Q: What does ML-r2SCAN+rVV10 give for Mg8As4SeF2 [I4/mmm, #139]?
A: The stiffness coefficient c13 is 38 GPa.

Q: What does ML-DFT (r2SCAN) give for Ir2CuGa [Cmcm, #63]?
A: The stiffness coefficient c13 is 196 GPa.

Task: estimate the ML-DFT (r2SCAN) result for Ca2Ni2GaZn3 [Cm].
Answer: stiffness coefficient c13 38 GPa

Q: What does ML-DFT (r2SCAN) give for Er2ZnTi6 [Cmmm]?
A: The stiffness coefficient c13 is 62 GPa.

Q: What does ML-r2SCAN and HSE06 give for La3NiGaS7 [P63]?
A: The stiffness coefficient c13 is 47 GPa.

Task: estimate the ML-DFT (r2SCAN) result for NiAg3 [R-3m, #166].
Answer: stiffness coefficient c13 78 GPa

Q: What does ML-DFT (r2SCAN) give for BaCu5AuP2 [P4/mmm, #123]?
A: The stiffness coefficient c13 is 70 GPa.

Task: estimate the ML-r2SCAN+rVV10 result for CaAu2SiSe3S [P1, #1].
Answer: stiffness coefficient c13 31 GPa

Q: What does ML-DFT (r2SCAN) give for Ca2SrO2F2 [P21/m]?
A: The stiffness coefficient c13 is 52 GPa.

Task: estimate the ML-DFT (r2SCAN) result for Cs2RbEuF6 [P21/c].
Answer: stiffness coefficient c13 23 GPa

Task: estimate the ML-DFT (r2SCAN) result for Ta4W2Mo3 [P-3m1, #164].
Answer: stiffness coefficient c13 191 GPa

Task: estimate the ML-DFT (r2SCAN) result for VCo7 [P-6m2, #187].
Answer: stiffness coefficient c13 126 GPa

Q: What does ML-DFT (r2SCAN) give for RhPO4 [I4_1/amd, #141]?
A: The stiffness coefficient c13 is 133 GPa.

Q: What does ML-DFT (r2SCAN) give for BaAuMg [P63/mmc]?
A: The stiffness coefficient c13 is 23 GPa.

Q: What does ML-DFT (r2SCAN) give for SbSc5S6 [C2/m, #12]?
A: The stiffness coefficient c13 is 57 GPa.

Q: What does ML-DFT (r2SCAN) give for Ce5Ho10Co3Au3 [Cm]?
A: The stiffness coefficient c13 is 36 GPa.

Task: estimate the ML-DFT (r2SCAN) result for TiAsPtGa [I-4m2, #119].
Answer: stiffness coefficient c13 110 GPa

Q: What does ML-DFT (r2SCAN) give for SnAgBa2Si [C222_1, #20]?
A: The stiffness coefficient c13 is 22 GPa.

Q: What does ML-DFT (r2SCAN) give for Hf3IrAu2 [P-3m1, #164]?
A: The stiffness coefficient c13 is 128 GPa.

Task: estimate the ML-r2SCAN+rVV10 result for ZrTiGe2 [Pmn2_1, #31].
Answer: stiffness coefficient c13 79 GPa

Task: estimate the ML-DFT (r2SCAN) result for Zr10Nb6Cr3Ir2Ru11 [P3m1, #156].
Answer: stiffness coefficient c13 130 GPa

Task: estimate the ML-DFT (r2SCAN) result for HfTiInAl [P4mm, #99].
Answer: stiffness coefficient c13 79 GPa

Q: What does ML-DFT (r2SCAN) give for ZrMg2Si2 [I4/mmm]?
A: The stiffness coefficient c13 is 53 GPa.

Task: estimate the ML-DFT (r2SCAN) result for LuCoC2 [Cc, #9].
Answer: stiffness coefficient c13 110 GPa